Machine-learning estimates for possibly hypothetical materials.

Task: estimate the ML-r2SCAN+U and HSE06 result for H₁₇C₁₄N₆ClO₇ (P1, #1).
Answer: static dielectric constant 4.19